# Predictions of a model fitted to DFT

Formula	Space group	Method	Average interband contribution to Im(ε) in the 800–2500 nm range
Pt5Sc	C2/m, No. 12	ML-DFT (r2SCAN)	52.4